According to ML-r2SCAN+rVV10, melt-quenched amorphous Ge-Si-In-O (cation ratio Ge:Si:In = 51:27:22) (remark: a learned potential made the glass) has a modulus of elasticity of 62 GPa.
According to ML-r2SCAN+rVV10, melt-quenched amorphous Ta-K-Hf-O (cation ratio Ta:K:Hf = 37:31:32) (remark: a learned potential made the glass) has a modulus of elasticity of 71 GPa.